Surrogate-model predictions

1. Fm-3m PtIn2(110) on P4/mmm FePt(100): estimated r2SCAN+rVV10 work per unit area to separate the interface into two free surfaces 3.22 J m-2